Machine-learning estimates, not calculations

## Pm-3m ScPt3(100) on Pm-3m FeCo(110)
ML-r2SCAN+rVV10 results
W_sep: 4 J/m^2

## P6/mmm YCo5(11-21) on Immm V3B4(110)
ML-r2SCAN+rVV10 results
W_sep: 4.3 J/m^2

## ZrSi2-type HfGe₂ (010) on top of rhombohedral Al₂O₃ (11-23)
ML-r2SCAN+rVV10 results
remark: this method failed a lab check: work of separation
W_sep: 1.6 J/m^2

## bcc Na (100) on top of tetragonal SnO (001)
ML-r2SCAN+rVV10 results
remark: this method failed a lab check: work of separation
W_sep: 0.3 J/m^2

## cubic TaIr₃ (111) on top of cubic CaS (100)
ML-r2SCAN+rVV10 results
remark: this method failed a lab check: work of separation
W_sep: 1.3 J/m^2

## hexagonal WC (10-10) on top of cubic Ti₂C (110)
ML-r2SCAN+rVV10 results
W_sep: 4.2 J/m^2

## ZrSi (210) with an Au (001) overlayer
ML-r2SCAN+rVV10 results
remark: this method has passed no lab check, and failed one on pairs that react
W_sep: 2.7 J/m^2

## hexagonal Ti₂AlC (0001) on top of rhombohedral KBrO₃ (11-20)
ML-r2SCAN+rVV10 results
remark: this method failed a lab check: work of separation
W_sep: 8.2 J/m^2

## NbSi₂ (11−21) with an Os (0001) overlayer
ML-r2SCAN+rVV10 results
remark: this method has passed no lab check, and failed one on pairs that react
W_sep: 5 J/m^2

## P63/mmc Ti3Al(10-10) on Fm-3m Mg2Sn(111)
ML-r2SCAN+rVV10 results
remark: this method failed a lab check: work of separation
W_sep: 2 J/m^2

## Fm-3m Cu(111) on C2/c MgGeO3(110)
ML-r2SCAN+rVV10 results
remark: this method failed a lab check: work of separation
W_sep: 0.8 J/m^2

## tetragonal NbTe₄ (111) on top of trigonal SnS₂ (0001)
ML-r2SCAN+rVV10 results
remark: this method failed a lab check: work of separation
W_sep: 0.2 J/m^2

## hexagonal Zr₅Si₃ (10-10) on top of FeB-type ZrGe (110)
ML-r2SCAN+rVV10 results
W_sep: 3.7 J/m^2

## Ni(001) on Y2O3(110) (bixbyite structure)
ML-r2SCAN+rVV10 results
remark: this method failed a lab check: a work of adhesion's change between two substrates
W_sep: 1.7 J/m^2

## tetragonal V₅Si₃ (101) on top of orthorhombic Sr₂Si (100)
ML-r2SCAN+rVV10 results
remark: this method failed a lab check: work of separation
W_sep: 1.8 J/m^2

## kagome CoSn (10-10) on top of trigonal HfSe₂ (0001)
ML-r2SCAN+rVV10 results
remark: this method failed a lab check: work of separation
W_sep: 0.9 J/m^2

## Pnma TiSi(001) on Pmmn RuB2(001)
ML-r2SCAN+rVV10 results
W_sep: 3.5 J/m^2

## orthorhombic SrSn (010) on top of B₂₇-TiB (001)
ML-r2SCAN+rVV10 results
W_sep: 1.7 J/m^2

## tetragonal CoPt (001) on top of tetragonal AgTaF₆ (001)
ML-r2SCAN+rVV10 results
remark: this method failed a lab check: work of separation
W_sep: 1 J/m^2

## P63/mmc PdTe(10-10) on I-42m Cu2CdSnS4(001)
ML-r2SCAN+rVV10 results
remark: this method failed a lab check: work of separation
W_sep: 0.4 J/m^2

## hexagonal Zr (10-11) on top of orthorhombic PtGeSe (010)
ML-r2SCAN+rVV10 results
remark: this method failed a lab check: work of separation
W_sep: 3 J/m^2

## MoO₃ (100) with a Pb (001) overlayer
ML-r2SCAN+rVV10 results
remark: this method failed a lab check: a work of adhesion's change between two substrates
W_sep: 0.6 J/m^2

## Ti₂N (111) with a RuAl (110) overlayer
ML-r2SCAN+rVV10 results
remark: this method has passed no lab check, and failed one on pairs that react
W_sep: 3.7 J/m^2

## ThO₂ (110) with an In (101) overlayer
ML-r2SCAN+rVV10 results
remark: this method failed a lab check: a work of adhesion's change between two substrates
W_sep: 0.8 J/m^2

## hexagonal Zn (0001) on top of chalcopyrite ZnSnSb₂ (110)
ML-r2SCAN+rVV10 results
remark: this method failed a lab check: work of separation
W_sep: 0.9 J/m^2

## P-6m2 MoP(10-10) on Cmc21 WP2(021)
ML-r2SCAN+rVV10 results
W_sep: 1.6 J/m^2

## perovskite Ti₃AlC (100) on top of cubic Ca (100)
ML-r2SCAN+rVV10 results
W_sep: 1.6 J/m^2

## BeAl₂O₄ (100) with a Pd (001) overlayer
ML-r2SCAN+rVV10 results
remark: this method failed a lab check: a work of adhesion's change between two substrates
W_sep: 1.7 J/m^2

## cubic KCl (100) on top of cubic MgSe₂ (110)
ML-r2SCAN+rVV10 results
W_sep: 0.4 J/m^2

## cubic LaPd₃ (100) on top of 1T'-MoTe₂ (001)
ML-r2SCAN+rVV10 results
W_sep: 1.4 J/m^2

## wurtz-stannite Cu₂MgSiS₄ (010) on top of tetragonal CsAgO (110)
ML-r2SCAN+rVV10 results
W_sep: 0.4 J/m^2

## D022 NbGa₃ (001) on top of hexagonal Nb₅N₆ (0001)
ML-r2SCAN+rVV10 results
W_sep: 2.2 J/m^2